R-3m RbSmO2(10-14) on Pnma BaGe2O5(100) by ML-r²SCAN+rVV10 -> interface dipole potential 0.31 eV
Ge(111) covered by GeAsSe(001), fit 3 by ML-r²SCAN+rVV10 -> interface dipole potential -0.16 eV